Calculated results with some random noise added

{"formula": "monoclinic HfO2", "sg": "P21/c", "case": "first-neighbour pair formed by the Sn-on-Hf substitution and one Cu atom in an interstitial position", "xc": "approximate HSE06", "energy lowering upon pairing, Sn_Hf(0) + Cu_i(+2) → Sn_Hf–Cu_i(+2) [eV]": 0.04}